Estimated by a model fitted to DFT

| Formula | Theory | Remark | Work of separation per unit area [J/m^2] |
|---|---|---|---|
| CoSn(101̄0) deposited on VB(010) | ML-predicted r2SCAN+rVV10 | - | 3.85 |
| Im-3m Fe(110) on Aem2 Bi2TeO5(100) | ML-predicted r2SCAN+rVV10 | this method failed a lab check: work of separation | 2.07 |
| Pt(111) deposited on Tc(101̄0) | ML-predicted r2SCAN+rVV10 | - | 5.18 |
| CuInS₂(110) deposited on AgBr(110) | ML-predicted r2SCAN+rVV10 | - | 0.77 |
| P63/mmc Mo2GaC(10-10) on P-3m1 CaO2H2(0001) | ML-predicted r2SCAN+rVV10 | this method failed a lab check: work of separation | 0.34 |
| LaPb₃(110) deposited on InSe(0001) (P6̄m2) | ML-predicted r2SCAN+rVV10 | this method failed a lab check: work of separation | 0.53 |
| Al(110) deposited on K₂SnCl₆(100) | ML-predicted r2SCAN+rVV10 | this method failed a lab check: work of separation | 0.32 |
| InGaAs₂(100) [zincblende (110)] deposited on Na₂PtO₂(011) | ML-predicted r2SCAN+rVV10 | - | 0.5 |
| Hf₃Si₂(110) deposited on InBi(102) | ML-predicted r2SCAN+rVV10 | - | 2.43 |
| NbO(110) deposited on TiO₂(110) (P4₂/mnm) | ML-predicted r2SCAN+rVV10 | this method failed a lab check: work of separation | 1.66 |
| CrB(021) deposited on TmAu(100) | ML-predicted r2SCAN+rVV10 | - | 4.18 |
| Ta₂GaC(0001) deposited on YbPd(111) | ML-predicted r2SCAN+rVV10 | - | 3.78 |
| In(101) deposited on Mg₂Ge(110) | ML-predicted r2SCAN+rVV10 | this method failed a lab check: work of separation | 1.04 |
| Mo₅Si₃(110) deposited on NiSi(011) | ML-predicted r2SCAN+rVV10 | - | 3.56 |
| TaO₂(110) deposited on Os(0001) | ML-predicted r2SCAN+rVV10 | - | 2.28 |
| SrHg(110) deposited on β-W(110) | ML-predicted r2SCAN+rVV10 | - | 2.24 |
| MgAu(100) deposited on Ba₂Nb₅O₉(001) | ML-predicted r2SCAN+rVV10 | - | 1.39 |
| P3221 SiO2(10-10) on I-42d CdSnAs2(110) | ML-predicted r2SCAN+rVV10 | - | 1.41 |
| Au(100) deposited on CsO(011) | ML-predicted r2SCAN+rVV10 | this method failed a lab check: work of separation | 0.55 |
| hexagonal La(0001) deposited on ScGe₂(001) | ML-predicted r2SCAN+rVV10 | - | 2.55 |
| R-3m RbDyO2(10-14) on Cmc21 Si2N2O(110) | ML-predicted r2SCAN+rVV10 | - | 1.59 |
| BaZnOS(110) deposited on ErAuSn(110) | ML-predicted r2SCAN+rVV10 | - | 1.91 |
| ScPd₃(110) deposited on Sr(101̄1) | ML-predicted r2SCAN+rVV10 | - | 2.68 |
| TaC(100) deposited on CaMg₂Bi₂(0001) | ML-predicted r2SCAN+rVV10 | this method failed a lab check: work of separation | 0.98 |